Estimated by a model fitted to DFT

4H-SiC, Sc_Si substitutional defect directly beside substitutional Pd on the Si site by surrogate HSE06 => pair binding energy at total charge -2 -0.34 eV
monoclinic HfO2, F on O's site next to Nb on Hf's site by ML-predicted HSE06 => energy gain upon F_O(+1) + Nb_Hf(+1) → F_O–Nb_Hf(+2) -0.31 eV
wurtzite GaN, first-neighbour pair formed by a single Mn atom replacing Ga and a single Mn atom replacing Ga by estimated HSE06 => binding energy (positive if they attract) (Mn_Ga(0) + Mn_Ga(+1) → Mn_Ga–Mn_Ga(+1)) 0.55 eV